Machine-learning estimates, not calculations

ML-estimated HSE06 run on monoclinic HfO2 in P21/c, complex of an extra O atom between lattice sites and Y at a site normally held by Hf at nearest-neighbour separation finished: defect-pair binding energy for Y_Hf(-1) + O_i(+1) → Y_Hf–O_i(0) = 0.64 eV
surrogate HSE06 run on 4H-SiC in P63mc, H at a C site paired with substitutional N on the C sublattice finished: binding energy with the Fermi level at the conduction band's bottom = 1.23 eV
ML-HSE06 run on crystalline InGaZnO4, with Ga and Zn ordered in rows, complex of Ca in place of one Zn atom and a V_O vacancy finished: binding energy (positive if they attract) (Ca_Zn(0) + v_O(+2) → Ca_Zn–v_O(+2)) = 0.01 eV
estimated HSE06 run on α-quartz SiO2, vacant O site immediately neighbouring the Be_Si substitutional defect finished: binding energy for Be_Si(-1) + v_O(+2) → Be_Si–v_O(+1) = 4.19 eV